A fitted model's guesses for materials that may not exist (not simulated directly):

At the ML-r²SCAN level, the Cd–Sr antisite pair in SrMg2Cd3 intermetallic (space group P6/mmm) (charge: 0) shows a ΔE for site exchange of a nearby atom pair of 1.9 eV.
At the ML-r²SCAN level, W and Ir on each other's sites in W2Rh3Ir3 (space group Amm2) (charge: 0) shows a ΔE for site exchange of a nearby atom pair of 0.6 eV.
At the ML-r²SCAN level, the V–Ir antisite pair in V3Ir7 intermetallic (space group C2/m) (charge: 0) shows a ΔE for site exchange of a nearby atom pair of 0.4 eV.
At the ML-r²SCAN level, the Fe–Ag antisite pair in silver manganese iron oxide AgMnFeO4 (space group P2/m) (charge: 0) shows a ΔE for site exchange of a nearby atom pair of 2.0 eV.
At the ML-r²SCAN level, the Mn–Zr antisite pair in Zr2NbMn9 intermetallic (space group R-3m) (charge: 0) shows a ΔE for site exchange of a nearby atom pair of 1.0 eV.
According to ML-r²SCAN, the Ga–Fe antisite pair in FeGa3 intermetallic (space group P42/mnm) (charge: 0) has a ΔE for site exchange of a nearby atom pair of 3.4 eV.
According to ML-r²SCAN, Al and La on each other's sites in La3Nd2Dy2Lu3Al12 (space group P-3m1) (charge: 0) has a ΔE for site exchange of a nearby atom pair of 2.0 eV.
At the ML-r²SCAN level, Ge and Si on each other's sites in GeSi7O16 (space group P3121) (charge: 0) shows a ΔE for site exchange of a nearby atom pair of -0.1 eV.
At the ML-r²SCAN level, the Ca–Rh antisite pair in Ca2Rh7 intermetallic (space group R-3m) (charge: 0) shows a ΔE for site exchange of a nearby atom pair of 2.0 eV.
At the ML-r²SCAN+U level, Cr and Zn on each other's sites in ZnCr2O4 (space group I41/amd) (charge: 0) shows a ΔE for site exchange of a nearby atom pair of 2.2 eV.
At the ML-r²SCAN level, Al and Sn on each other's sites in TaAlSnAu4 (space group I-4m2) (charge: 0) shows a ΔE for site exchange of a nearby atom pair of 0.2 eV.
According to ML-r²SCAN, the Ti–V antisite pair in titanium vanadium carbide TiVC2 (space group P4/mmm) (charge: 0) has a ΔE for site exchange of a nearby atom pair of 0.0 eV.